AlSiS (R-3m), neutral S vacancy, S-rich; ML-r2SCAN+rVV10; defect formation enthalpy ΔHf: 4.4 eV